Compound; Symmetry; Theory; Effective mass of a hole (m*h) [mₑ]
C18H15Cl2N3S2; P-1, triclinic; ML-r²SCAN+rVV10; 9.3
Pu3FeCoP4O18; P-4m2, tetragonal; ML-r²SCAN+U; 19.0
Na2AcMoO4(PO4); Ibca, orthorhombic; ML-r2SCAN meta-GGA; 12.2
Sn2Ge3O8; C2/m, monoclinic; ML-r²SCAN+U; 0.90
As3N3Cl3F3; Cmc21, orthorhombic; ML-r²SCAN+rVV10; 4.1
Sn(SCN)2; P-1, triclinic; ML-r²SCAN+rVV10; 1.19
BaScAuTe3; Pnma, orthorhombic; ML-r²SCAN+rVV10; 0.41
Li2BaMgTe3; C2/m, monoclinic; ML-r2SCAN meta-GGA; 0.85
RbSb(SO4)2; P-1, triclinic; ML-r2SCAN meta-GGA; 5.0
In3Al13S21; Cm, monoclinic; ML-r2SCAN meta-GGA; 5.0
Ba2YUO6; I4/m, tetragonal; ML-r2SCAN meta-GGA; 25.7
Bi3GaSn2Se8; C2/m; ML-HSE06+SOC; 0.42